Surrogate-model predictions

1. TiO2 in I41/amd, Au migration by the interstitial mechanism, anatase, charge -1: surrogate DFT-r2SCAN migration barrier 1.05 eV
2. rhombohedral AlLaO3, Nb–vacancy defect pair (Nb_Al–V_Al): ML-DFT-HSE06 binding energy for p-type limit, EF = Ev (positive means attraction) -0.46 eV
3. GaInO4Zn in P2/m, Be–W defect pair (Be_Zn–W_In), atomically ordered alloy: estimated DFT-HSE06 binding energy for EF = Ev + Eg/2 (positive means attraction) 0.16 eV
4. rutile SnO2 in P42/mnm, Mo on Sn's site next to interstitial Cu: ML-predicted DFT-HSE06 (remark: shallow levels aren't counted) trap level Et − Ev (2+/+) 2.1 eV
5. quartz-type GeO2, K–Cl defect pair (K_Ge–Cl_i): ML-estimated DFT-HSE06 binding energy for K_Ge′′ + Cl_i^{•} -> (K_Ge-Cl_i)′ (positive means attraction) 3.03 eV
6. low quartz (O2Si), Ca–F defect pair (Ca_Si–F_i): estimated DFT-HSE06 binding energy for neutral pair from neutral constituents (positive means attraction) 1.97 eV
7. monoclinic ZrO2 in P21/c, La on Zr's site next to interstitial N: ML-predicted DFT-HSE06 (remark: shallow levels aren't counted) trap level Et − Ev (2+/+) 1.23 eV
8. α-Al2O3 in R-3c, N–K defect pair (N_O–K_i): surrogate DFT-HSE06 (remark: shallow levels aren't counted) trap depth Ec − Et (3+/2+) 7.46 eV
9. 4H-CSi in P63mc, As–Mg defect pair (As_Si–Mg_C): surrogate DFT-HSE06 binding energy for As_Si^{•} + Mg_C′ -> (As_Si-Mg_C)^{×} (positive means attraction) 1.47 eV
10. zinc-blende GaP in F-43m, K–Li defect pair (K_Ga–Li_i): ML-DFT-HSE06 binding energy for K_Ga^{×} + Li_i^{•} -> (K_Ga-Li_i)^{•} (positive means attraction) 0.47 eV
11. Si-I, Pd–Na defect pair (Pd_Si–Na_i): surrogate DFT-HSE06 (remark: shallow levels aren't counted) trap level Et − Ev (+/0) 0.52 eV
12. 2H-Se2W, Ti–vacancy defect pair (Ti_W–V_W): ML-DFT-HSE06 (remark: shallow levels aren't counted) trap level Et − Ev (2-/3-) 1.34 eV
13. ordered Hf0.5Zr0.5O2 in Pc, Li–vacancy defect pair (Li_Zr–V_Zr), atomically ordered alloy: surrogate DFT-HSE06 binding energy for Li_Zr′′′ + V_Zr′′ -> (Li_Zr-V_Zr)′′′′′ (positive means attraction) 0.15 eV
14. zinc-blende AsGa in F-43m, As–Li defect pair (As_Ga–Li_i): ML-DFT-HSE06 binding energy for As_Ga^{•} + Li_i^{•} -> (As_Ga-Li_i)^{••} (positive means attraction) -0.3 eV
15. O3Sc2 in Ia-3, diffusion of the Se_O-V_O complex, bixbyite, +2 charge state: surrogate DFT-r2SCAN migration barrier 2.18 eV
16. monoclinic HfO2 in P21/c, Cu on Hf's site next to N on O's site: ML-estimated DFT-HSE06 (remark: shallow levels aren't counted) trap depth Ec − Et (4+/3+) 4.78 eV
17. cubic O3Y2 in Ia-3, Cu–K defect pair (Cu_i–K_i): estimated DFT-HSE06 binding energy for neutral pair from neutral constituents (positive means attraction) 1.39 eV
18. cubic CaF2, N–N defect pair (N_F–N_F): ML-estimated DFT-HSE06 (remark: shallow levels aren't counted) trap level Et − Ev (4+/3+) 1.19 eV
19. cubic diamond (C), Bi–P defect pair (Bi_C–P_C): ML-DFT-HSE06 binding energy for Bi_C^{•} + P_C^{•} -> (Bi_C-P_C)^{••} (positive means attraction) -2.95 eV
20. alpha-OSn, K–La defect pair (K_Sn–La_Sn): ML-predicted DFT-HSE06 binding energy for K_Sn′ + La_Sn^{•} -> (K_Sn-La_Sn)^{×} (positive means attraction) 0.33 eV
21. B1 MgO, Ge–Mn defect pair (Ge_Mg–Mn_i): ML-predicted DFT-HSE06 binding energy for Ge_Mg′′ + Mn_i^{×} -> (Ge_Mg-Mn_i)′′ (positive means attraction) 1.54 eV
22. O4SiZr in I41/amd, Be diffusing interstitially, zircon-type, +2 charge state: ML-DFT-r2SCAN migration barrier 0.37 eV
23. β-Ga2O3 in C2/m, Lu on Ga's site next to Mo on Ga's site: estimated DFT-HSE06 (remark: shallow levels aren't counted) trap depth Ec − Et (3+/2+) 2.84 eV
24. ZnSe in F-43m, Zr migration by the interstitial mechanism, zinc-blende, charge +1: ML-DFT-r2SCAN migration barrier 1.48 eV